A fitted model's guesses for known or invented materials

With ML-r2SCAN, we obtain for Y2HfN2Se2 (I41/acd) a Poisson's ratio of 0.246.

Calculations on Fr2KInCl6 (Fm-3m) with ML-r²SCAN+rVV10 yield an arithmetic mean of the phonon frequencies of 122 1/cm.